Output of a DFT surrogate (not simulated directly)

K0.5Na0.5Ta0.5Nb0.5O3/BaTiO3 heterojunction (substrate: K0.5Na0.5Ta0.5Nb0.5O3(001)) by an ML model of a dielectric-dependent hybrid with spin–orbit coupling (remark: this method failed a lab check) → VBM of K0.5Na0.5Ta0.5Nb0.5O3 relative to BaTiO3 -0.36 eV
amorphous Si55Al27Ge18 oxide by ML-r²SCAN+rVV10 (remark: a learned potential made the glass) → formation energy -2.76 eV/atom
Ti7Mo3Co16 in Cm by ML-r²SCAN → estimated energy band gap 0.00 eV
CoAs3 in Im-3 by ML-r²SCAN+rVV10 → electron effective mass 0.75 m0
cadmium telluride in P63mc, gold-for-tellurium substitution by ML-HSE06 (remark: further charges may be stable) → trap level Et − Ev (1+/0) 0.78 eV
NaAl3 in P63/mmc by ML-r²SCAN → compression modulus 48.8 GPa
La2NiO4 in Cmcm by ML-HSE06 → electronic dielectric constant 4.52
Tl3V/SiO2 gate stack by ML-r²SCAN (remark: a learned potential made the glass) → rigid work of separation 0.12 J m-2
TlSmP2S6 in P21 by ML-r²SCAN → G 14.5 GPa
Cmc21 ZrGeTe4(010) on R-3m Ba3Nb2O8(01-12), fit 2 by ML-r²SCAN+rVV10 with HSE06 band edges → VBM of ZrGeTe4 relative to Ba3Nb2O8 2.81 eV
amorphous 82TiO2–18ZrO2 (mol%) by ML-r²SCAN+rVV10 (remark: a learned potential made the glass) → Young's modulus 128 GPa
Ba3Ir2O9 in P63/mmc, (20-23) slab by ML-r²SCAN → valence band maximum below the vacuum level 5.04 eV